Output of a DFT surrogate for materials that may not exist:

crystal; symmetry; system; theory; result
RbCo2O2; P-3m1; (01-11) surface; ML-DFT (r2SCAN); *COOH adsorption energy ΔE from r2SCAN -1.16 eV
Ni2IrSn; P4/mmm, no. 123; -; ML-DFT (r2SCAN); predicted band gap Eg 0.00 eV
TaNbNiRh; P4mm, no. 99; -; ML-DFT (r2SCAN); heat of formation -0.33 eV per atom
MgRh3; Pm-3m, no. 221; -; ML-r²SCAN, from the Fermi surface; average plasma frequency ωp 6.47 eV